Neural-network predictions for possibly hypothetical materials:

* Ba3CoIrO6 (C2/c): ML-r²SCAN+U specific isochoric heat capacity c_v at T = 298 K 0.30 J/g·K